Estimated by a model fitted to DFT

When rhombohedral molybdenum diboride (10-14) with a hexagonal Sc5Si3(10-10) overlayer is calculated with ML-estimated r²SCAN+rVV10, the work of separation is 3.8 J/m².